Within ML-r²SCAN+rVV10, Se56Ge21Ga16Te7 glass (remark: a learned potential made the glass) is found to have a ΔE_form of -0.32 eV/atom. Na2O-B2O3-Al2O3 glass (29 mol% B2O3 and 29 mol% Al2O3, balance Na2O) was studied in ML-r²SCAN+rVV10 (remark: a learned potential made the glass), where its ΔE_form equals -2.66 eV/atom. Within ML-r²SCAN+rVV10, P2O5/Al2O3-doped BaO glass (10.7 mol% P2O5 and 7.7 mol% Al2O3) (remark: a learned potential made the glass) is found to have a ΔE_form of -3.07 eV/atom. amorphous Zr73Ga20Co7 at 2.176 g/cm³ was studied in ML-r²SCAN+rVV10 (remark: a learned potential made the glass), where its ΔE_form equals -0.14 eV/atom. Within ML-r²SCAN+rVV10, Ti54C25N21 glass (mass density 2.938 g cm⁻³) (remark: a learned potential made the glass) is found to have a ΔE_form of -0.70 eV/atom. Within ML-r²SCAN+rVV10, Si0.4B0.4Al0.2O0.83N0.58 glass (remark: a learned potential made the glass) is found to have a ΔE_form of -2.03 eV/atom. Se51S27Ge13As9 glass was studied in ML-r²SCAN+rVV10 (remark: a learned potential made the glass), where its ΔE_form equals -0.07 eV/atom. Within ML-r²SCAN+rVV10, Si₂₃.₇Sr₆.₆Y₆.₂La₂.₃O₅₀.₂N₁₁ glass (remark: a learned potential made the glass) is found to have a ΔE_form of -2.89 eV/atom. Within ML-r²SCAN+rVV10, S44Se23Si22Al11 glass (remark: a learned potential made the glass) is found to have a ΔE_form of -0.65 eV/atom. Within ML-r²SCAN+rVV10, Y2O3-Al2O3-Ta2O5-PbO glass (32.4 mol% Al2O3, 12.4 mol% Ta2O5 and 9.5 mol% PbO, balance Y2O3) (remark: a learned potential made the glass) is found to have a ΔE_form of -3.47 eV/atom. Within ML-r²SCAN, Fe79B10Ti6Cr5 glass (remark: a learned potential made the glass) is found to have a ΔE_form of 0.10 eV/atom. Within ML-r²SCAN+rVV10, Se64As17Te17Sb2 glass (remark: a learned potential made the glass) is found to have a ΔE_form of 0.04 eV/atom. Within ML-r²SCAN+rVV10, Ta2O5-ZrO2-La2O3 glass (40 mol% Ta2O5 and 13.8 mol% La2O3, balance ZrO2) (remark: a learned potential made the glass) is found to have a ΔE_form of -3.37 eV/atom. Within ML-r²SCAN, Co60Nb23Ni11Mo6 glass (remark: a learned potential made the glass) is found to have a ΔE_form of 0.08 eV/atom. Within ML-r²SCAN+rVV10, B2O3/BaO/Y2O3-doped SiO2 glass (10.9 mol% B2O3, 6.9 mol% BaO and 4 mol% Y2O3) (remark: a learned potential made the glass) is found to have a ΔE_form of -2.98 eV/atom. S45Sb30Te25 glass was studied in ML-r²SCAN+rVV10 (remark: a learned potential made the glass), where its ΔE_form equals -0.09 eV/atom. Within ML-r²SCAN+rVV10, Bi83In17 glass (remark: a learned potential made the glass) is found to have a ΔE_form of 0.03 eV/atom. Ta91Sn9 glass was studied in ML-r²SCAN+rVV10 (remark: a learned potential made the glass), where its ΔE_form equals 0.17 eV/atom. Te50Si27Ti12Se11 glass was studied in ML-r²SCAN+rVV10 (remark: a learned potential made the glass), where its ΔE_form equals -0.21 eV/atom. Within ML-r²SCAN+rVV10, MgO-SiO2-B2O3 glass (29.2 mol% SiO2 and 12.4 mol% B2O3, balance MgO) (remark: a learned potential made the glass) is found to have a ΔE_form of -2.90 eV/atom. Zn0.56In0.28Ga0.16O1.22 glass was studied in ML-r²SCAN+rVV10 (remark: a learned potential made the glass), where its ΔE_form equals -1.69 eV/atom. amorphous B81Mo10Pb9 oxide was studied in ML-r²SCAN+rVV10 (remark: a learned potential made the glass), where its ΔE_form equals -2.44 eV/atom. Within ML-r²SCAN+rVV10, amorphous Se86B14 oxide (remark: a learned potential made the glass) is found to have a ΔE_form of -1.19 eV/atom. amorphous Ge17Se51Te32 was studied in ML-r²SCAN+rVV10 (remark: a learned potential made the glass), where its ΔE_form equals -0.05 eV/atom.